Output of a DFT surrogate for known or invented materials (not calculations)

ML-r2SCAN+D4 predicts that SbSc3Se6 (P21/m) has an incompressibility of 48 GPa.

ML-r2SCAN+rVV10 gives a-In–As–Se (21 at.% In, 48 at.% As and 31 at.% Se) (remark: a learned potential made the glass) a Young's modulus of elasticity of 32 GPa.

ML-r2SCAN+rVV10 predicts that orthorhombic ZnGaSnAs3 (C2221) has a formation energy per atom of -0.3 eV/atom.

ML-r2SCAN+rVV10 gives orthorhombic La2NiGa (115) (Amm2) a surface formation energy of 1.0 J/m2.